Estimates only: a machine-learned model predicted what each named method would give, and no value below is a calculation or measurement. Some random noise has been added.

ML-predicted HSE06 puts the binding energy for the S interstitial and a single Na interstitial in adjacent positions in the InGaAs2 lattice (remark: all defects neutral) at 0.85 eV.
The ML-predicted HSE06 pair binding energy for W at a site normally held by Ti with one Sc atom in an interstitial position as its nearest neighbour in tetragonal SrTiO3 (remark: all defects neutral) is 1.81 eV.
Result for a complex of substitutional Na on the La site and a vacant O site at nearest-neighbour separation in hexagonal La2O3 (remark: all defects neutral), ML-predicted HSE06 level, binding energy: 5.72 eV.
Applied to one N atom adsorbed on the sheet with an extra Cr atom on the monolayer as its nearest neighbour in monolayer WS2, ML-predicted HSE06 gives the defect binding energy (pair and separate parts all uncharged, positive means bound) as 4.4 eV.
The ML-predicted HSE06 value of the defect-pair binding energy for a single S interstitial directly beside an interstitial Ni atom in quartz-type GeO2 (remark: all defects neutral) is 4.4 eV.
The ML-predicted HSE06 result for the binding energy (energy released when two neutral defects form a neutral pair) of a complex of the F-on-O substitution and C on the O sublattice at nearest-neighbour separation in θ-Al2O3 is 2.8 eV.
For reference, the ML-predicted HSE06 neutral-pair binding energy (positive when the pair is more stable than its separate neutral parts) for rutile SnO2 containing one Ti atom in an interstitial position and a single Cr atom replacing Sn as nearest neighbours is 3.2 eV.
The entry for the O vacancy immediately neighbouring the Ta interstitial in BeO records the ML-predicted HSE06 pair binding energy (energy of the isolated neutral defects minus that of the neutral pair) as about 2.7 eV.
Here the neutral-pair binding energy (positive when the pair is more stable than its separate neutral parts) for O on the P sublattice paired with the Sb_Ga substitutional defect at nearest-neighbour distance in zinc-blende GaP is given by ML-predicted HSE06 as 1.5 eV.
Checked the ML-predicted HSE06 binding energy (separated minus paired, all defects neutral) for Ni at a site normally held by C as a nearest neighbour of the V_C defect in diamond and got 7.3 eV.
We consider the nearest-neighbour pair of an empty As lattice site and Sn at a site normally held by Al in zinc-blende AlAs, for which the ML-predicted HSE06 complex binding energy (sum of the two neutral formation energies minus that of the neutral pair) is 1.45 eV.
Checked the ML-predicted HSE06 pair stabilization energy (energy saved by combining two neutral defects into a neutral complex) for a complex of interstitial Mn and a single Te atom replacing O at nearest-neighbour separation in HfZrO4 and got 0.1 eV.
What does ML-predicted HSE06 give for the pair binding energy of SiC (P63mc) with the Se-on-C substitution sitting right next to substitutional As on the Si site (remark: all defects neutral)? 0.9 eV.
When a single vanadium interstitial adjacent to substitutional Sb on the O site in α-Al2O3 is treated with ML-predicted HSE06, the neutral binding energy (referenced to the two isolated neutral defects, positive if pairing is favoured) is 4.5 eV.
Our ML-predicted HSE06 estimate of the complex binding energy (sum of the two neutral formation energies minus that of the neutral pair) for W substituting for B as a nearest neighbour of a single Br atom replacing N in cubic BN is -0.50 eV.
Within ML-predicted HSE06, the defect-pair binding energy for the 1NN complex of a vacancy on the Sc sublattice with S on the O sublattice in Sc2O3 (Ia-3) (remark: all defects neutral) comes to 2.8 eV.
At the ML-predicted HSE06 level, the defect-pair binding energy (all species neutral, positive for attraction) for the nearest-neighbour pair of P substituting for O and the B interstitial in Si2N2O is about 4.7 eV.
